Estimates, from a fitted model

# ML-estimated fundamental gap [electron volts]; ML-estimated atomic volume Ω [Å³/atom]
LaYNiGa2O7 3.4 12.04
Tl2Sn(AsO3)2 2.9 16.94
SrCe2MnS5 (I4/mcm) 1.6 23.1
Rb2Hg3Se4 2.0 30.2
Y0.94Sc0.06Bi2ClO4 2.5 16.45
Rb2SrSnS4 3.2 29.4
ZnO0.8S0.2 (P63mc, #186) 3.0 13.46
Cs4Hg0.8HSe4O0.5F0.2 1.7 34.8
Yb0.5Dy2.5NiSiS7 1.6 19.81
CoMo3Cl3O2 1.8 18.74
Nd6Mo8O33 3.7 14.94
Rh2Se3 0.53 17.83
Nd2NiFeO6 1.4 11.43
LiBi3H10 2.1 14.92
La6Pr3GaFeS16 1.5 22.9
AlN0.99P0.01 6.0 10.47
Eu3In3Mo2Pb10O25 2.5 15.90
Fe0.6Ga2.4O4 2.8 10.95
Li0.5GePb1.75S3.6O0.4 2.2 23.4
CsZnSbTe3 (Cmcm, #63) 1.1 36.9
CeErO3 2.9 14.77
YbH3 1.8 9.41
bromine monochloride (BrCl) 2.5 30.6
Eu2TeBr2 2.5 33.9